1. ScPtSb(110) grown on BiOBr(001): ML-r2SCAN+rVV10 with HSE06 band edges valence band offset (ScPtSb relative to BiOBr) 3.51 eV
2. In2O3(100) grown on hexagonal MoTe2(0001), fit 2: ML-r2SCAN+rVV10 with HSE06 band edges valence band offset (In2O3 relative to MoTe2) -2.13 eV
3. CuAlS2(101) grown on RbHgF3(110): ML-r2SCAN+rVV10 with HSE06 band edges valence band offset (CuAlS2 relative to RbHgF3) 1.20 eV
4. AgScO2(11-20) grown on BaNiF6(11-20): ML-r2SCAN+rVV10 with HSE06 band edges valence band offset (AgScO2 relative to BaNiF6) 2.91 eV